# Approximate values from a learned model for possibly hypothetical materials

R-3m TlBiS2(10-11) on P41212 TeO2(110), fit 3 was studied in ML-r2SCAN+rVV10 with HSE06 band edges, where its ΔEc (TlBiS2 relative to TeO2) equals -1.89 eV.